Rough figures, taken from calculations and perturbed at random.

Turning to Hf_i diffusion in gallium mononitride (GaN) (P6_3mc, no. 186, wurtzite, q = +2) (remark: In r2SCAN a form with the displaced host atom further from the guest, or the host further rearranged, lies up to 0.1 eV below the lowest compact form), the approximate HSE06 migration barrier (within the (0 0 1) plane) amounts to 1.95 eV.
Approximate r2SCAN migration barrier (in all three dimensions) for Ti_i diffusion in germanium (Ge) (Fd-3m, no. 227, diamond-cubic, q = +1, unpaired electrons: 3): about 1.0 eV.
The approximate r2SCAN migration barrier (along [0 0 1]) for Hf_i diffusion in gallium sesquioxide (Ga2O3) (C2/m, no. 12, β-phase, q = +4) (remark: In r2SCAN a form with the displaced host atom further from the guest, or the host further rearranged, lies up to 0.4 eV below the lowest compact form) is about 1.29 eV.
This section concerns Fe migration by the vacancy mechanism in BAs (F-43m, zinc-blende, on B's site, paired with a vacancy of B, charge -3, unpaired electrons: 1) (remark: If the spin changes on the way, to 3 unpaired electrons, the barrier in r2SCAN could be as low as 2.51 eV; In HSE06 the form with 3 unpaired electrons is 0.38 eV lower, and its own barrier is 2.86 eV; In r2SCAN, in the smaller cell, this record's own spin lies at only 2.30 eV at the highest saddle of the path with 3 unpaired electrons), whose migration barrier (in all three dimensions) in approximate r2SCAN is 3.26 eV.
[approximate r2SCAN] The migration barrier (in all three dimensions) for Ge_i diffusion in red copper oxide (Cu2O) (Pn-3m, no. 224, cuprite, q = 0) (remark: The lowest form's or the saddle's largest moves, in the smaller cell and then in HSE06, add up to over 0.8 Å, so HSE06's value is less sure) is about 1.0 eV.
When As migration by the interstitial mechanism in ZnS (F-43m, zinc-blende, charge +1) is treated with approximate HSE06, the migration barrier (in all three dimensions) is 0.8 eV.
Q: What is the approximate r2SCAN migration barrier (in all three dimensions) for vacancy-mediated As diffusion on the Si sublattice in carborundum (SiC) (F-43m, no. 216, 3C, q = 0, unpaired electrons: 1)? A: 4.3 eV.
Modelling vacancy-mediated O diffusion on the S sublattice in zinc monosulfide (ZnS) (F-43m, no. 216, zinc-blende, q = 0) with approximate r2SCAN, one finds that the migration barrier (in all three dimensions) is about 2.9 eV.
The approximate r2SCAN value of the migration barrier (in all three dimensions) for B migration by the interstitial mechanism in GaAs (F-43m, zinc-blende, charge +1) is about 0.8 eV.
For Cu_i diffusion in zinc monoselenide (ZnSe) (F-43m, no. 216, zinc-blende, q = +1), the approximate r2SCAN migration barrier (in all three dimensions) is 0.1 eV.
Next is vacancy-mediated Sn diffusion on the La sublattice in lanthanum sesquioxide (La2O3) (P-3m1, no. 164, hexagonal, q = -2), where approximate r2SCAN puts the migration barrier (within the (0 0 1) plane) at about 1.0 eV.
